Machine-learning estimates, not calculations

Within surrogate r2SCAN+rVV10, In(101) (I4/mmm)/Nb(100) (Im-3m) is found to have an ideal work of separation of 2.88 J/m².

ThTe(100) (Pm-3m)/Co₂Si(001) (Pnma) was studied in surrogate r2SCAN+rVV10, where its ideal work of separation equals 4.29 J/m².

Within surrogate r2SCAN+rVV10, Pm-3m NdZn(100) on Pm-3n W(110) is found to have an ideal work of separation of 3.73 J/m².

Within surrogate r2SCAN+rVV10, Zr₅Al₃C(10-10) (P6₃/mcm)/WSe₂(0001) (P6₃/mmc) (remark: this method failed a lab check: work of separation) is found to have an ideal work of separation of 0.8 J/m².

NiS(11-20) (R3m)/Ti₃AlC(100) (Pm-3m) was studied in surrogate r2SCAN+rVV10, where its ideal work of separation equals 3.14 J/m².

GeTe(100) (Fm-3m)/SiO₂(100) (P4₁2₁2) was studied in surrogate r2SCAN+rVV10, where its ideal work of separation equals 1.49 J/m².

R-3c Al2O3(01-12) on I41/a BaAu2O4(110) was studied in surrogate r2SCAN+rVV10, where its ideal work of separation equals 1.35 J/m².

Within surrogate r2SCAN+rVV10, MgPd(110) (Pm-3m)/KHoS₂(0001) (R-3m) (remark: this method failed a lab check: work of separation) is found to have an ideal work of separation of 0.3 J/m².

FeNi₃(111) (Pm-3m)/LaPt₂(111) (Fd-3m) was studied in surrogate r2SCAN+rVV10, where its ideal work of separation equals 3.15 J/m².

Within surrogate r2SCAN+rVV10, BaI₂(100) (Pnma)/LiRhO₂(0001) (R-3m) is found to have an ideal work of separation of 0.35 J/m².

ZnSiO₃(100) (C2/c)/CdBr₂(0001) (P6₃mc) was studied in surrogate r2SCAN+rVV10, where its ideal work of separation equals 0.31 J/m².

Within surrogate r2SCAN+rVV10, TiW(110) (Fd-3m) [bcc (110)]/NiGe(001) (Pnma) is found to have an ideal work of separation of 3.7 J/m².

Ta(100) (Im-3m)/Nb₂₁S₈(100) (I4/m) was studied in surrogate r2SCAN+rVV10, where its ideal work of separation equals 4.38 J/m².

Within surrogate r2SCAN+rVV10, PaAs(100) (Fm-3m)/PdCoO₂(01-15) (R-3m) is found to have an ideal work of separation of 3.32 J/m².

Within surrogate r2SCAN+rVV10, Pd₃S(111) (Cmcm)/TaB(111) (Cmcm) is found to have an ideal work of separation of 4.01 J/m².

Ti₅Si₃(10-10) (P6₃/mcm)/Rh(100) (Fm-3m) was studied in surrogate r2SCAN+rVV10, where its ideal work of separation equals 5.74 J/m².

MoO₂(100) (P2₁/c)/IrGe(011) (Pnma) was studied in surrogate r2SCAN+rVV10, where its ideal work of separation equals 1.11 J/m².

Within surrogate r2SCAN+rVV10, HgF₂(111) (Fm-3m)/Mg₃Sb₂(10-11) (P-3m1) is found to have an ideal work of separation of 2.28 J/m².

Within surrogate r2SCAN+rVV10, a Bi(0001)/fluorite-structured CeO₂(111) stack (remark: this method failed a lab check: a work of adhesion's change between two substrates) is found to have an ideal work of separation of 0.38 J/m².

Within surrogate r2SCAN+rVV10, C2/m Ta2Te3(20-1) on Pm-3n Cr3Si(100) is found to have an ideal work of separation of 1.36 J/m².

Within surrogate r2SCAN+rVV10, a La(001)/Mo-ended cubic perovskite-structured SrMoO₃(001) stack (remark: this method has passed no lab check, and failed one on pairs that react) is found to have an ideal work of separation of 2.27 J/m².

Fe₃Al₂Si₄(001) (Cmcm)/Sn(100) (I4₁/amd) was studied in surrogate r2SCAN+rVV10, where its ideal work of separation equals 2.24 J/m².

HfSi₂(010) (Cmcm)/V₃Si(100) (Pm-3n) was studied in surrogate r2SCAN+rVV10, where its ideal work of separation equals 3.78 J/m².

Ga₂O₃(0001) (R-3c)/BaAl₂O₄(0001) (P6₃22) was studied in surrogate r2SCAN+rVV10, where its ideal work of separation equals 2.3 J/m².